# Learned estimates of DFT results for known or invented materials (not first-principles results)

[ML-r2SCAN+rVV10 with HSE06 band edges] 1L-Bi2Te3 on a Bi (0001) electrode (remark: this method failed a lab check): Ec − EF at the interface = -0.73 eV
[ML-r2SCAN+rVV10 with HSE06 band edges] 1L-GeSe on a Cd (10-10) electrode (remark: this method failed a lab check): Ec − EF at the interface = 0.76 eV